ML-r2SCAN predicts that Sc2ZrSe (space group Cmcm) has a bulk modulus B of 87 GPa.

ML-r2SCAN gives a Ti₅Ge₃/Ga₂AsSb(110) Schottky junction a specific interfacial energy of 0.70 J m⁻².

ML-r2SCAN gives the (12-1) surface of V13Ga2Mo3Os3Au2 (space group Pm) a work function φ of 4.45 eV.

ML-r2SCAN gives the (100) surface of Cs10ScMnS8Cl4 (space group Imm2) a surface energy per unit area of 0.15 J m⁻².

ML-r2SCAN gives the amorphous HfSiO₄/Cr₃Nb interface (remark: a learned potential made the glass; this method failed a lab check) a Φ_m,eff of 4.11 eV.

ML-HSE06 gives Ni₈V₈S₁₅O₉ (space group P3m1) a predicted band gap of 0.04 eV.

ML-HSE06 predicts that NaHoTe2 (space group R-3m) (remark: 4f levels left out) has a predicted band gap of 1.80 eV.

ML-r²SCAN+rVV10 with HSE06 band edges gives the Cr(110)–LaPO₄(001) interface an n-type SBH of 2.77 eV.